Throughout this document, values are a machine-learned model's estimates of what the named functional would produce, not calculations or measurements. Some random noise has been added.

Note on the Al_i defect where ZrGe meets Ge(110) (remark: an idealized interface): segregation energy per atom (most stable interface position minus a position inside the semiconductor) with ML-r2SCAN is about -2.18 eV.
For reference, the ML-HSE06 neutral-pair binding energy (positive when the pair is more stable than its separate neutral parts) for Ga on the B sublattice adjacent to one Cr atom in an interstitial position in BN (F-43m) is 0.8 eV.
The pair binding energy (energy of the isolated neutral defects minus that of the neutral pair) obtained with ML-HSE06 for a complex of the N_Se substitutional defect and the Li adatom at nearest-neighbour separation in monolayer MoSe2 is about 2.5 eV.
Result for a complex of C on the Ce sublattice and the B_i defect at nearest-neighbour separation in fluorite CeO2, ML-HSE06 level, association energy (energy released on pairing, with all species neutral): 4.1 eV.
